Estimates from a network trained on simulations for known or invented materials:

ML-r²SCAN+SOC predicts that Na2Ta2SeS3 (space group P3m1) has a r2SCAN E_g w/ SOC of 0.68 eV.